Estimated by a model fitted to DFT

{"formula": "Cu2GeTe3(121)/Li2Se(110)", "xc": "ML-predicted r²SCAN+rVV10", "remark": "this method failed a lab check: work of separation", "work of separation per unit area [J m-2]": 0.4}
{"formula": "KYS2(0001)/CuInSe2(101)", "xc": "ML-predicted r²SCAN+rVV10", "work of separation per unit area [J m-2]": 0.28}
{"formula": "Fd-3m YNi2(100) on P63/mmc Re(10-11)", "xc": "ML-predicted r²SCAN+rVV10", "work of separation per unit area [J m-2]": 4.4}
{"formula": "Ca(111)/ZrO2(001) (baddeleyite structure) interface", "xc": "ML-predicted r²SCAN+rVV10", "remark": "this method failed a lab check: a work of adhesion's change between two substrates", "interface separation energy [J m-2]": 1.7}
{"formula": "P63/mmc MnAs(10-10) on I-4 ZnIn2Se4(001)", "xc": "ML-predicted r²SCAN+rVV10", "remark": "this method failed a lab check: work of separation", "work of separation per unit area [J m-2]": 0.9}
{"formula": "Al(111)/Ca2V2O7(101)", "xc": "ML-predicted r²SCAN+rVV10", "remark": "this method failed a lab check: work of separation", "work of separation per unit area [J m-2]": 0.64}
{"formula": "ZrW2(110)/Mo(110)", "xc": "ML-predicted r²SCAN+rVV10", "work of separation per unit area [J m-2]": 5.17}
{"formula": "Ti2O3(0001)/VNi3(112)", "xc": "ML-predicted r²SCAN+rVV10", "work of separation per unit area [J m-2]": 2.7}
{"formula": "Fe(100)/ZnAl2S4(100)", "xc": "ML-predicted r²SCAN+rVV10", "remark": "this method failed a lab check: work of separation", "work of separation per unit area [J m-2]": 1.89}
{"formula": "Fd-3m Pd13Te3(100) on Im-3m Cs(100)", "xc": "ML-predicted r²SCAN+rVV10", "work of separation per unit area [J m-2]": 1.44}
{"formula": "4H SiC(10-10)/BiO2(111)", "xc": "ML-predicted r²SCAN+rVV10", "work of separation per unit area [J m-2]": 4.44}
{"formula": "Cmcm BaPd(010) on F-43m ZnTe(110)", "xc": "ML-predicted r²SCAN+rVV10", "remark": "this method failed a lab check: work of separation", "work of separation per unit area [J m-2]": 0.81}
{"formula": "Fe2B(101)/TiSi2(010) (Fddd)", "xc": "ML-predicted r²SCAN+rVV10", "work of separation per unit area [J m-2]": 3.35}
{"formula": "TaMoN(001)/TiSe(10-10)", "xc": "ML-predicted r²SCAN+rVV10", "work of separation per unit area [J m-2]": 0.96}
{"formula": "BiOI(001)/MoSe2(0001)", "xc": "ML-predicted r²SCAN+rVV10", "work of separation per unit area [J m-2]": 0.27}
{"formula": "Fd-3m PrMg2(111) on Pbcn Mo2C(101)", "xc": "ML-predicted r²SCAN+rVV10", "work of separation per unit area [J m-2]": 3.42}
{"formula": "HoS(100)/MoO3(100)", "xc": "ML-predicted r²SCAN+rVV10", "remark": "this method failed a lab check: work of separation", "work of separation per unit area [J m-2]": 1.84}
{"formula": "Ti2GaN(10-10)/CuInSe2(101)", "xc": "ML-predicted r²SCAN+rVV10", "remark": "this method failed a lab check: work of separation", "work of separation per unit area [J m-2]": 1.21}
{"formula": "Pd(111)/RuB2(210) (ruthenium diboride type) interface", "xc": "ML-predicted r²SCAN+rVV10", "remark": "this method has passed no lab check, and failed one on pairs that react", "interface separation energy [J m-2]": 3.96}
{"formula": "tetragonal HfO2(100)/SrY2O4(001)", "xc": "ML-predicted r²SCAN+rVV10", "work of separation per unit area [J m-2]": 1.99}
{"formula": "NbB(111)/TiAl(001)", "xc": "ML-predicted r²SCAN+rVV10", "work of separation per unit area [J m-2]": 5.16}
{"formula": "WS2(0001)/SrCuAs(11-20)", "xc": "ML-predicted r²SCAN+rVV10", "work of separation per unit area [J m-2]": 0.52}
{"formula": "Fm-3m HfC(100) on Pm-3m VIr3(100)", "xc": "ML-predicted r²SCAN+rVV10", "work of separation per unit area [J m-2]": 4.04}
{"formula": "I41/amd Sn(110) on I-42d CuGaTe2(110)", "xc": "ML-predicted r²SCAN+rVV10", "remark": "this method failed a lab check: work of separation", "work of separation per unit area [J m-2]": 0.73}
{"formula": "RuO2(110)/ScB12(110)", "xc": "ML-predicted r²SCAN+rVV10", "work of separation per unit area [J m-2]": 3.83}
{"formula": "I-42m V3S(110) on Fd-3m LiGa(100)", "xc": "ML-predicted r²SCAN+rVV10", "work of separation per unit area [J m-2]": 2.16}
{"formula": "hexagonal MoS2(0001)/K3Bi(10-10)", "xc": "ML-predicted r²SCAN+rVV10", "work of separation per unit area [J m-2]": 0.35}
{"formula": "DyH2(110)/LiAlSi(110)", "xc": "ML-predicted r²SCAN+rVV10", "remark": "this method failed a lab check: work of separation", "work of separation per unit area [J m-2]": 1.3}
{"formula": "Ti6O(0001)/Li(110)", "xc": "ML-predicted r²SCAN+rVV10", "work of separation per unit area [J m-2]": 2.04}
{"formula": "Pt(001) on AlPO4(10−12) (berlinite structure)", "xc": "ML-predicted r²SCAN+rVV10", "remark": "this method failed a lab check: a work of adhesion's change between two substrates", "interface separation energy [J m-2]": 0.69}
{"formula": "BaAg2(011)/Mg3P2O8(011)", "xc": "ML-predicted r²SCAN+rVV10", "remark": "this method failed a lab check: work of separation", "work of separation per unit area [J m-2]": 0.66}
{"formula": "HfMo2(111)/WSi2(110)", "xc": "ML-predicted r²SCAN+rVV10", "work of separation per unit area [J m-2]": 4.89}